1. triclinic Ti2MoP5Pd (space group P1): ML-DFT-r2SCAN C12 99 GPa